{"compound": "FePt6Ga5", "space_group": "Immm, orthorhombic", "method": "ML-r2SCAN meta-GGA", "free-carrier plasma frequency [eV]": 4.3}
{"compound": "Zn3Co2Se5", "space_group": "Fdd2, orthorhombic", "method": "ML-r²SCAN and r²SCAN+rVV10", "clamped-ion dielectric permittivity ε(∞)": 7.4}
{"compound": "rock-salt KH(100) deposited on cubic ZnS(110)", "method": "ML-r²SCAN+rVV10", "remark": "this method failed a lab check", "interfacial work of separation [J/m²]": 0.6}
{"compound": "orthorhombic LaRh(010)/orthorhombic Sr2Nb2O7(010)", "method": "ML-r²SCAN+rVV10 with HSE06 band edges", "remark": "this method failed a lab check", "Schottky barrier to the conduction band [eV]": 0.0}
{"compound": "CsSeS3", "space_group": "P1", "method": "ML-r²SCAN+rVV10", "average electron effective mass [mₑ]": 0.9}
{"compound": "amorphous Si93La7 oxide", "method": "ML-r2SCAN meta-GGA", "remark": "a learned potential made the glass", "formation energy per atom [eV/atom]": -3.0}
{"compound": "hexagonal V2AlC(10-10) deposited on tetragonal Ca2ZnN2(001)", "method": "ML-r²SCAN+rVV10", "remark": "this method failed a lab check", "interfacial work of separation [J/m²]": 1.2}
{"compound": "Hf3Mn2Ni5Sb5", "space_group": "Imm2", "method": "ML-r2SCAN meta-GGA", "estimated band-gap energy [eV]": 0.0}
{"compound": "amorphous Si25Ga12Se63", "method": "an ML model of a learned potential", "density [g/cc]": 3.5}
{"compound": "ThFeF6", "space_group": "R-3", "system": "(11-23) surface, from the bulk band edges", "method": "ML-r2SCAN meta-GGA", "ionization potential (IP) [eV]": 5.5}
{"compound": "Ti(0001)–monolayer GaS interface", "method": "ML-r²SCAN+rVV10 with HSE06 band edges", "remark": "this method failed a lab check", "Schottky barrier to the conduction band [eV]": 1.7}
{"compound": "hexagonal WN(10-10)/trigonal Ge2Sb2Te5(0001)", "method": "ML-r²SCAN+rVV10 with HSE06 band edges", "remark": "this method failed a lab check", "Schottky barrier to the conduction band [eV]": 0.3}